ML-r2SCAN, quasi-harmonic to first order gives Ni4GeB in P2_1/m a r2SCAN-calculated average linear thermal expansivity at T = 300 K of 12 ppm/K.